Machine-learning estimates (not simulated directly)

Calculations on orthorhombic ScFe3Te3 (No. 25) with ML-r2SCAN yield an elastic constant C11 of 73 GPa.
With ML-r2SCAN+rVV10, we obtain for orthorhombic Cd3BeS4 (No. 31) (temperature: 300 K) an ω at 50% κ_ph accumulation of 31.9 1/cm.
Calculations on Sr2Pd4SnAs3 (P-4m2) with ML-r2SCAN yield an absorption cross section per unit volume of a small sphere in water from 400 to 700 nm of 32.4 μm²/μm³.
Calculations on rhombohedral Er2LaTe3 (No. 167) with ML-r2SCAN+rVV10 yield an imaginary part of the dielectric constant at a wavelength of 633 nm of 4.0.
Calculations on a neutral Te vacancy in ErAgOTe (P4/nmm) (Te-rich) with ML-r2SCAN yield an unrelaxed formation energy E_f of 2.78 eV.
With ML-r2SCAN, we obtain for the (010) face of monoclinic Zn8In8O19 (No. 8) (from the bulk band edges) an electron affinity (EA) of 4.38 eV.
Calculations on orthorhombic Ag4Tc3Rh (No. 25) with ML-r2SCAN yield a root-mean-square Fermi velocity of 4.67 ×10⁵ m/s.
Calculations on orthorhombic V3Bi15Pd2 (No. 18) with ML-r2SCAN yield an elastic constant C66 of 26.3 GPa.